Estimates, from a fitted model

Nominal ML-estimated elastic constant C11 of Cr0.54Te2Pt0.46: 115 GPa